Predictions of a model fitted to DFT for real and hypothetical materials.

Task: estimate the ML-r2SCAN+rVV10 result for C28H16Mg2F8N2O10 [P-1, triclinic].
Answer: ∂Eg/∂p -35 meV/GPa

Task: estimate the ML-r2SCAN+U result for Ti4MoW3O16 [P2_1/c, monoclinic].
Answer: ∂Eg/∂p -7 meV/GPa

Task: estimate the ML-r2SCAN+U result for LiNiCoO4 [Imma, orthorhombic].
Answer: ∂Eg/∂p 3 meV/GPa

Task: estimate the ML-r2SCAN+U result for Zn5CrO8 [C2/m, monoclinic].
Answer: ∂Eg/∂p -10 meV/GPa

Task: estimate the ML-r²SCAN result for SrMg2V2O8 [I4_1/acd, tetragonal].
Answer: ∂Eg/∂p 8 meV/GPa

Q: What does ML-r²SCAN give for Cu3AuS2 [R32]?
A: The ∂Eg/∂p is -41 meV/GPa.

Task: estimate the ML-r²SCAN result for LaGaThO5 [C2/c, monoclinic].
Answer: ∂Eg/∂p 32 meV/GPa

Q: What does ML-r²SCAN give for Fr2Al2O3F2 [C2/m, monoclinic]?
A: The ∂Eg/∂p is 143 meV/GPa.